Estimated by a model fitted to DFT

Ba₃SnO(110) (Pm3̄m)/Al(100) (Fm3̄m) by estimated r2SCAN+rVV10 => work of separation per unit area 0.91 J/m2
SrN₆(011) (Fddd)/RbTmS₂(101̄4) (R3̄m) by estimated r2SCAN+rVV10 => work of separation per unit area 0.38 J/m2
RuAl(110) (Pm3̄m)/VB(111) (Cmcm) by estimated r2SCAN+rVV10 => work of separation per unit area 4.82 J/m2
PdCu₃(100) (Pm3̄m)/LaOCl(001) (P4/nmm) by estimated r2SCAN+rVV10 (remark: this method failed a lab check: work of separation) => work of separation per unit area 0.52 J/m2
Pd(111) (Fm3̄m)/CsS(010) (Immm) by estimated r2SCAN+rVV10 (remark: this method failed a lab check: work of separation) => work of separation per unit area 1.33 J/m2
Al(110) (Fm3̄m)/Ge(111) (Fd3̄m) by estimated r2SCAN+rVV10 (remark: this method failed a lab check: work of separation) => work of separation per unit area 1.72 J/m2
Pb(100) (Fm3̄m)/V₂AlC(0001) (P6₃/mmc) by estimated r2SCAN+rVV10 => work of separation per unit area 2.64 J/m2
P63/mmc VP(10-10) on Pm-3m SrTl(100) by estimated r2SCAN+rVV10 => work of separation per unit area 1.68 J/m2
Mo₂N(101) (I4₁/amd)/Ca₄Al₆O₁₃(100) (I4̄3m) by estimated r2SCAN+rVV10 (remark: this method failed a lab check: work of separation) => work of separation per unit area 1.17 J/m2
I4/mmm VNi3(001) on Fm-3m RbBr(100) by estimated r2SCAN+rVV10 (remark: this method failed a lab check: work of separation) => work of separation per unit area 0.63 J/m2
CuZn(110) on a Ni₂B(112) substrate by estimated r2SCAN+rVV10 (remark: this method has passed no lab check, and failed one on pairs that react) => interface separation energy 3.39 J/m2
Ir(111) on a LaGaO₃(100) substrate by estimated r2SCAN+rVV10 (remark: this method failed a lab check: a work of adhesion's change between two substrates) => interface separation energy 1.49 J/m2
F-43m ZnSe(110) on P-3m1 Sm2O2Se(01-11) by estimated r2SCAN+rVV10 => work of separation per unit area 0.53 J/m2
Fm-3m Au(110) on I41/a SrZnF4(101) by estimated r2SCAN+rVV10 (remark: this method failed a lab check: work of separation) => work of separation per unit area 0.62 J/m2
NdGa₂(101̄1) (P6/mmm)/Sn(110) (I4₁/amd) by estimated r2SCAN+rVV10 => work of separation per unit area 1.62 J/m2
ThTe(111) (Pm3̄m)/ZrB₂(0001) (P6/mmm) by estimated r2SCAN+rVV10 => work of separation per unit area 4.02 J/m2
Hf(0001) on a LiF(001) substrate by estimated r2SCAN+rVV10 (remark: this method failed a lab check: a work of adhesion's change between two substrates) => interface separation energy 0.54 J/m2
MoC(112̄0) (P6̄m2)/Lu(101̄0) (P6₃/mmc) by estimated r2SCAN+rVV10 => work of separation per unit area 3.84 J/m2
P-3m1 Ho2O2Se(01-11) on Pnma CuSbS2(100) by estimated r2SCAN+rVV10 => work of separation per unit area 0.73 J/m2
ScGe(010) (Cmcm)/Ti₅Te₄(110) (I4/m) by estimated r2SCAN+rVV10 => work of separation per unit area 1.17 J/m2
Fm-3m K2Pt(110) on Fm-3m PbF2(110) by estimated r2SCAN+rVV10 => work of separation per unit area 0.8 J/m2
RuAl(110) (Pm3̄m)/RbCaF₃(110) (Pm3̄m) by estimated r2SCAN+rVV10 (remark: this method failed a lab check: work of separation) => work of separation per unit area 0.65 J/m2
LaRh₂(110) (Fd3̄m)/Mg(0001) (P6₃/mmc) by estimated r2SCAN+rVV10 => work of separation per unit area 2.47 J/m2
CoAl(110) (Pm3̄m)/TiO₂(100) (P4₂/mnm) by estimated r2SCAN+rVV10 (remark: this method failed a lab check: work of separation) => work of separation per unit area 1.32 J/m2